Estimates, from a fitted model

ML-estimated thermal conductivity κ [W/m·K]
ZnSbSnAs: 2.6
YbMg2Ni0.05Bi1.95: 2.6
AgCdSb: 13
HfPS: 6.2
In2Fe: 8
YHoZrSiO7: 2.2
ZrO3: 6.9
Sr0.85Ca0.15ZrO3: 3.3